Neural-network predictions for known or invented materials:

Calculations on Al0.6875Ga0.3125As/Al0.9375Ga0.0625As on AlAs0.875Sb0.125(001) with ML-HSE06 + spin-orbit coupling (remark: this method failed a lab check) yield a conduction band offset (Al0.9375Ga0.0625As relative to Al0.6875Ga0.3125As) of -0.13 eV. Calculations on the AlAs1−xPx (x = 0.5)/ZnxMg1−xS (x = 0.125) heterojunction on Ge(110) with ML-HSE06 + spin-orbit coupling (remark: this method failed a lab check) yield a conduction band offset (Zn0.125Mg0.875S relative to AlAs0.5P0.5) of 0.28 eV. With ML-HSE06 + spin-orbit coupling, we obtain for the InxAl1−xP (x = 0.875)/In0.0625Al0.5625Ga0.375Sb heterojunction on InP(001) (remark: this method failed a lab check) a conduction band offset (In0.0625Al0.5625Ga0.375Sb relative to In0.875Al0.125P) of 0.43 eV. With ML-HSE06 + spin-orbit coupling, we obtain for the InxGa1−xAs (x = 0.6875)/HgxCd1−xS (x = 0.125) heterojunction on InP(001) (remark: this method failed a lab check) a conduction band offset (Hg0.125Cd0.875S relative to In0.6875Ga0.3125As) of 0.08 eV. With ML-HSE06 + spin-orbit coupling, we obtain for the In0.1875Al0.5Ga0.3125As/aluminum arsenide heterojunction on GaAs(001) (remark: this method failed a lab check) a conduction band offset (AlAs relative to In0.1875Al0.5Ga0.3125As) of -0.17 eV. Calculations on the InxGa1−xAs (x = 0.625)/ZnxMg1−xSe (x = 0.5) heterojunction on AlAs0.3125Sb0.6875(001) with ML-HSE06 + spin-orbit coupling (remark: this method failed a lab check) yield a conduction band offset (Zn0.5Mg0.5Se relative to In0.625Ga0.375As) of 0.97 eV. With ML-HSE06 + spin-orbit coupling, we obtain for GaAs0.125Sb0.875/In0.0625Ga0.9375As0.25Sb0.75 on InP(001) (remark: this method failed a lab check) a conduction band offset (In0.0625Ga0.9375As0.25Sb0.75 relative to GaAs0.125Sb0.875) of -0.18 eV. With ML-HSE06 + spin-orbit coupling, we obtain for the In0.9375Ga0.0625As0.9375Sb0.0625/In0.5Al0.125Ga0.375As0.125Sb0.875 heterojunction on InP(001) (remark: this method failed a lab check) a conduction band offset (In0.5Al0.125Ga0.375As0.125Sb0.875 relative to In0.9375Ga0.0625As0.9375Sb0.0625) of 0.82 eV. Calculations on the InAs1−xPx (x = 0.875)/CdxMg1−xS (x = 0.125) heterojunction on GaAs(001) with ML-HSE06 + spin-orbit coupling (remark: this method failed a lab check) yield a conduction band offset (Cd0.125Mg0.875S relative to InAs0.125P0.875) of 0.68 eV. Calculations on the AlxGa1−xSb (x = 0.25)/aluminum antimonide heterojunction on AlAs(001) with ML-HSE06 + spin-orbit coupling (remark: this method failed a lab check) yield a conduction band offset (AlSb relative to Al0.25Ga0.75Sb) of -0.19 eV. Calculations on the InxGa1−xN (x = 0.375)/AlxGa1−xN (x = 0.4375) heterojunction on GaN(0001) with ML-HSE06 + spin-orbit coupling (remark: this method failed a lab check) yield a conduction band offset (Al0.4375Ga0.5625N relative to In0.375Ga0.625N) of 1.45 eV. Calculations on the AlxGa1−xAs (x = 0.6875)/In0.125Al0.125Ga0.75P heterojunction on AlAs0.25P0.75(001) with ML-HSE06 + spin-orbit coupling (remark: this method failed a lab check) yield a conduction band offset (In0.125Al0.125Ga0.75P relative to Al0.6875Ga0.3125As) of 0.15 eV.